Properties predicted by machine learning for possibly hypothetical materials.

Compound, Space group, Case, Theory, Work function Φ [eV]
BiIn4Sb3, P63cm, (11-20) surface, ML-r2SCAN+rVV10, 4.38
HfZn2Sb3Pt9, I4/mmm, (211) surface, ML-DFT (PBEsol), 4.73